Estimates for ideal, clean interfaces

Compound, Functional, Remark, Result
I4/mmm SrGa4(103) on Pnma IrGe(011), ML-estimated r2SCAN+rVV10, -, interface separation energy 2.1 J/m^2
tetragonal BaTiO3(100) covered by trigonal La2O2S(01-11), ML-estimated r2SCAN+rVV10, -, interface separation energy 1.6 J/m^2
orthorhombic Cu2GeTe3(010) covered by tetragonal Ti2N(210), ML-estimated r2SCAN+rVV10, -, interface separation energy 2.13 J/m^2
bcc W(111) covered by hexagonal La(0001), ML-estimated r2SCAN+rVV10, -, interface separation energy 3.37 J/m^2
hexagonal Zr(10-10) covered by C15 YNi2(100), ML-estimated r2SCAN+rVV10, -, interface separation energy 3.51 J/m^2
tetragonal SnF4(001) covered by cubic Fe(100), ML-estimated r2SCAN+rVV10, this method failed a lab check: work of separation, interface separation energy 0.49 J/m^2
Rh(001) on ZrN(110) (rock salt structure), ML-estimated r2SCAN+rVV10, "this method has passed no lab check, and failed one on pairs that react", work of interfacial separation per unit area 4.58 J/m^2
fcc Pt(111) covered by cubic LuRh2(110), ML-estimated r2SCAN+rVV10, -, interface separation energy 4.4 J/m^2
fcc Pt(111) covered by L10 MnPt(110), ML-estimated r2SCAN+rVV10, -, interface separation energy 4.29 J/m^2
rhombohedral RbDyO2(10-14) covered by L12 Ni3Si(110), ML-estimated r2SCAN+rVV10, this method failed a lab check: work of separation, interface separation energy 1.79 J/m^2
monoclinic V2O5(001) covered by hexagonal Hf(10-10), ML-estimated r2SCAN+rVV10, this method failed a lab check: work of separation, interface separation energy 5.36 J/m^2
tetragonal Ti5Se4(110) covered by tetragonal NbTe4(100), ML-estimated r2SCAN+rVV10, -, interface separation energy 0.81 J/m^2
Pm-3m YPt3(100) on I-42m Ag2BaGeS4(110), ML-estimated r2SCAN+rVV10, this method failed a lab check: work of separation, interface separation energy 1.77 J/m^2
cubic YPt3(100) covered by cubic HoTl(100), ML-estimated r2SCAN+rVV10, -, interface separation energy 4.55 J/m^2
cubic CdS(111)A covered by cubic GaAs(111)B, ML-estimated r2SCAN+rVV10, -, interface separation energy 1.57 J/m^2
cubic Nb3Sn(111) covered by rhombohedral PdCoO2(0001), ML-estimated r2SCAN+rVV10, -, interface separation energy 4.79 J/m^2